Estimates from a network trained on simulations for possibly hypothetical materials (not first-principles results):

ML-DFT (r2SCAN) run on gallium tantalum oxide GaTaO4 (#30) finished: r2SCAN electronic dielectric constant = 4.64